Estimates, from a fitted model

# ML-estimated bandgap [electron volts]; ML-estimated formation enthalpy [eV/atom]; ML-estimated maximum zone-centre phonon frequency [cm^-1]; ML-estimated bulk modulus [GPa]
YGd2IO4 4.60 -3.52 610 83
InSnTeAs 0.19 -0.26 190 38.2
AlV(WO4)2 (#14) 1.02 -2.48 890 191
Br6Sn4Se 2.47 -0.76 180 21.4
Y2LuClO4 5.58 -3.73 650 100
AgCd2ScS4 2.12 -1.04 340 64
Li2Ni0.95Co0.05Sn3S8 1.27 -0.74 390 51
La3Ag0.82Sn0.9Ge0.1S7 2.43 -1.75 400 59
BaY2Zn0.97Pt0.03O5 4.33 -3.26 670 132
Hf0.94Ir0.06O2 3.81 -3.69 780 206
KBaCO3F 6.29 -2.63 1400 44.7
ZrGeTe3 0.42 -0.68 240 30.7
KBiSMo2Se5 0.87 -0.69 390 37.2
Ba2HfAl4S10 3.43 -1.77 530 37.4
Ho4GaLaS9 2.45 -2.11 380 78
K2OsBr3.6Cl2.4 1.78 -1.23 310 15.8
Tl6SeCl4 2.10 -0.87 170 21.2
CaMg2P2 2.15 -1.12 320 58
Nd4OS6Sr (#186) 2.68 -2.60 390 79
Cu2CdGe0.95Sn0.05Se4 1.22 -0.41 270 64
Cs2Pb2ICl5 2.57 -1.56 170 17.9
Na0.95Cu0.05Ho2Ag3S5 2.28 -1.31 330 61
CdHCl 4.27 -0.62 1500 18.7
Li0.29Na0.71AsSe2 1.70 -0.61 310 22.6
K2Na2GeTe4 1.58 -0.86 250 15.1
CaAl2SnB4S11 2.57 -0.91 890 38.1
Ba1.8Ca0.2ScTaO6 4.40 -3.56 820 162
Zr0.26Si0.74S2 2.51 -1.01 610 21.3
Ho1.8Dy0.2O2CN2 4.52 -2.36 1900 131
Zn3LaTa3O12 (#148) 4.21 -2.82 860 155
Mn0.2Zn0.8S 3.47 -1.03 340 71
AgInPbO3 2.30 -1.19 540 84